Estimated by a model fitted to DFT

ML-r2SCAN+rVV10 gives an I4/mcm CuAl<sub>2</sub> (211)/P-3m1 TiTe<sub>2</sub> (0001) junction an interfacial work of separation of 0.81 J m⁻².
ML-r2SCAN+rVV10 gives Im-3m Fe(110) on C2/m Sc2Si2O7(010) (remark: this method failed a lab check: work of separation) an interfacial work of separation of 1.06 J m⁻².
ML-r2SCAN+rVV10 predicts that Pnma BaSi2O5(100) on R-3m RbLuO2(10-14) has an interfacial work of separation of 0.8 J m⁻².
ML-r2SCAN+rVV10 predicts that the ilmenite-structured MgTiO<sub>3</sub> (10−14)/Re (0001) interface (remark: this method failed a lab check: a work of adhesion's change between two substrates) has an interfacial work of separation of 1.42 J m⁻².
ML-r2SCAN+rVV10 gives an I4<sub>1</sub>/amd Sn (100)/I4/mcm CuAl<sub>2</sub> (211) junction an interfacial work of separation of 1.44 J m⁻².
ML-r2SCAN+rVV10 predicts that an I4/mmm Pa (101)/Amm2 BaTiO<sub>3</sub> (100) junction (remark: this method failed a lab check: work of separation) has an interfacial work of separation of 2.95 J m⁻².
ML-r2SCAN+rVV10 predicts that a R-3m BaSiF<sub>6</sub> (10-10)/I-42d CuInSe<sub>2</sub> (110) junction has an interfacial work of separation of 0.19 J m⁻².
ML-r2SCAN+rVV10 predicts that a Pa-3 CuS<sub>2</sub> (110)/Pm-3m KMgF<sub>3</sub> (110) junction (remark: this method failed a lab check: work of separation) has an interfacial work of separation of 0.63 J m⁻².
ML-r2SCAN+rVV10 predicts that an Im-3m Cr (110)/P6<sub>3</sub>/mmc Ti<sub>2</sub>InN (0001) junction has an interfacial work of separation of 4.34 J m⁻².
ML-r2SCAN+rVV10 predicts that a Fd-3m LaNi<sub>2</sub> (111)/C2/m NbSb<sub>2</sub> (001) junction has an interfacial work of separation of 2.39 J m⁻².
ML-r2SCAN+rVV10 gives a P2<sub>1</sub>/m ZrTe<sub>3</sub> (10-1)/F-43m GaAs (110) junction (remark: this method failed a lab check: work of separation) an interfacial work of separation of 0.71 J m⁻².
ML-r2SCAN+rVV10 gives a Pm-3m Sr<sub>3</sub>SnO (100)/Pm-3m SrTl (100) junction an interfacial work of separation of 1.23 J m⁻².
ML-r2SCAN+rVV10 predicts that a Pnma Pd<sub>3</sub>B (001)/Im-3m K (110) junction has an interfacial work of separation of 1.47 J m⁻².
ML-r2SCAN+rVV10 gives a Pnma PtGe (001)/Pnma La<sub>2</sub>TiO<sub>5</sub> (100) junction (remark: this method failed a lab check: work of separation) an interfacial work of separation of 1.33 J m⁻².
ML-r2SCAN+rVV10 predicts that F-43m ZnTe(100) on P4/nmm CaHCl(001) has an interfacial work of separation of 0.17 J m⁻².
ML-r2SCAN+rVV10 gives an I4/mmm TiH<sub>2</sub> (101)/P6/mmm YGa<sub>2</sub> (11-20) junction an interfacial work of separation of 1.91 J m⁻².
ML-r2SCAN+rVV10 gives R-3m Ti5Al2C3(0001) on Pm-3m KMnF3(111) (remark: this method failed a lab check: work of separation) an interfacial work of separation of 2.63 J m⁻².
ML-r2SCAN+rVV10 predicts that a R-3m NaInSe<sub>2</sub> (01-12)/I4/mmm Pr<sub>2</sub>O<sub>2</sub>Te (101) junction has an interfacial work of separation of 0.45 J m⁻².
ML-r2SCAN+rVV10 predicts that C2/c Pd5B2(201) on P63/mmc Ru(0001) has an interfacial work of separation of 3.82 J m⁻².
ML-r2SCAN+rVV10 gives the TaN-terminated TaN (11−21) (ε-TaN type)/Al (001) interface (remark: this method has passed no lab check, and failed one on pairs that react) an interfacial work of separation of 2.49 J m⁻².
ML-r2SCAN+rVV10 predicts that a P2<sub>1</sub>/m NbSe<sub>3</sub> (001)/Ama2 Sr<sub>2</sub>SnS<sub>4</sub> (100) junction (remark: this method failed a lab check: work of separation) has an interfacial work of separation of 0.38 J m⁻².
ML-r2SCAN+rVV10 predicts that P63/mmc C(0001) on Cmcm SrSn(111) has an interfacial work of separation of 0.32 J m⁻².
ML-r2SCAN+rVV10 gives a Pnma NiSi (001)/P6<sub>3</sub>/mmc Ho (0001) junction an interfacial work of separation of 3.67 J m⁻².
ML-r2SCAN+rVV10 predicts that an I-42d ZnSnAs<sub>2</sub> (100)/Pnnm InS (100) junction has an interfacial work of separation of 0.28 J m⁻².
ML-r2SCAN+rVV10 predicts that I41/amd ScVO4(101) on P-3m1 La2O3(0001) has an interfacial work of separation of 1.43 J m⁻².
ML-r2SCAN+rVV10 predicts that Im-3m Ra(100) on Fm-3m YSe(100) has an interfacial work of separation of 0.54 J m⁻².
ML-r2SCAN+rVV10 gives an I4/mcm CoSn<sub>2</sub> (100)/Im-3m Fe (110) junction an interfacial work of separation of 2.41 J m⁻².
ML-r2SCAN+rVV10 gives a P-3m1 Zr<sub>5</sub>Te<sub>6</sub> (10-10)/R-3m RbTmS<sub>2</sub> (0001) junction (remark: this method failed a lab check: work of separation) an interfacial work of separation of 0.34 J m⁻².
ML-r2SCAN+rVV10 gives a P2<sub>1</sub> Te<sub>2</sub>O<sub>5</sub> (001)/R-3m SmSI (0001) junction an interfacial work of separation of 0.14 J m⁻².
ML-r2SCAN+rVV10 predicts that the TiSi-terminated Mn5Si3-structured Ti<sub>5</sub>Si<sub>3</sub> (0001)/Fe (110) interface (remark: this method has passed no lab check, and failed one on pairs that react) has an interfacial work of separation of 4.14 J m⁻².
ML-r2SCAN+rVV10 predicts that Bi(0001) on VN(110) (rock salt structure) (remark: this method has passed no lab check, and failed one on pairs that react) has an interfacial work of separation of 1.27 J m⁻².
ML-r2SCAN+rVV10 gives an Im-3m V (110)/Pbcn AlTaO<sub>4</sub> (010) junction (remark: this method failed a lab check: work of separation) an interfacial work of separation of 2.35 J m⁻².